Surrogate-model predictions

[ML-HSE06] 4H-SiC, Mg on the Si site beside B in place of one C atom: binding energy at E_F = the valence band's top = 1.53 eV
[ML-predicted HSE06] quartz-type GeO2, interstitial H next to interstitial Na: binding energy evaluated at the host's own trapped hole's level = -0.58 eV